Estimates from a network trained on simulations:

Calculations on FeCoNiPt in Pmmm with ML-r²SCAN yield a plasma frequency of 6.17 eV.
Calculations on FeRh4ZnIn2 in P4/mmm with ML-r²SCAN yield a plasma frequency of 4.24 eV.
With ML-r²SCAN+rVV10, we obtain for Y4NSe2S in P2/m a plasma frequency of 3.17 eV.
With ML-r²SCAN, we obtain for ordered ZnIn0.5Ga1.5 in C2/m a plasma frequency of 6.90 eV.
Calculations on CoCrTe6 in R-3 with ML-r²SCAN yield a plasma frequency of 2.39 eV.
With ML-r²SCAN, we obtain for Zr9Si2Sb4Ru2 in Imm2 a plasma frequency of 2.18 eV.
Calculations on Si6VTi in Cmmm with ML-r²SCAN yield a plasma frequency of 2.99 eV.
With ML-r²SCAN, we obtain for Zr2Sc5Zn17AgPt in P4/mmm a plasma frequency of 3.25 eV.
Calculations on Zn2CoCu6S12 in Fd-3m with ML-r²SCAN+U yield a plasma frequency of 2.25 eV.
Calculations on HfAuInGa in F-43m with ML-r²SCAN yield a plasma frequency of 5.50 eV.
Calculations on Ca3Ag2P4 in C2/m with ML-r²SCAN+rVV10 yield a plasma frequency of 1.80 eV.
Calculations on Ba3NiAu in P21/m with ML-r²SCAN yield a plasma frequency of 1.89 eV.